Surrogate-model predictions

| Compound | Functional | Remark | Work of separation [J/m²] |
|---|---|---|---|
| tetragonal Ta3B2(100) on a tetragonal Hf2Ge(101) substrate | ML-r2SCAN+rVV10 | - | 4.21 |
| tetragonal In(110) on a cubic RhSi(111) substrate | ML-r2SCAN+rVV10 | - | 2.58 |
| hexagonal NbGe2(10-10) on a cubic Mg2Sn(110) substrate | ML-r2SCAN+rVV10 | this method failed a lab check: work of separation | 1.74 |
| cubic TiRe(110) on a tetragonal In(101) substrate | ML-r2SCAN+rVV10 | - | 3.05 |
| trigonal Ti2O(10-10) on a cubic SmRh(100) substrate | ML-r2SCAN+rVV10 | - | 4.73 |
| trigonal BaMg2As2(10-11) on a cubic SrS(100) substrate | ML-r2SCAN+rVV10 | - | 0.84 |
| rhombohedral LaCuO2(01-12) on an orthorhombic BaPdS2(110) substrate | ML-r2SCAN+rVV10 | - | 0.88 |
| hexagonal TaGe2(0001) on an orthorhombic MgB4(100) substrate | ML-r2SCAN+rVV10 | this method failed a lab check: work of separation | 1.92 |
| film of Tl(0001) on LaOCl(001) | ML-r2SCAN+rVV10 | this method failed a lab check: a work of adhesion's change between two substrates | 0.34 |
| film of Os(0001) on VC(110) | ML-r2SCAN+rVV10 | this method has passed no lab check, and failed one on pairs that react | 5.44 |
| orthorhombic ZnSiN2(010) on an orthorhombic AlInN2(010) [wurtzite (10-10)] substrate | ML-r2SCAN+rVV10 | - | 2.32 |
| R-3m Bi2Te2S(0001) on Pbca HfO2(010) | ML-r2SCAN+rVV10 | - | 0.38 |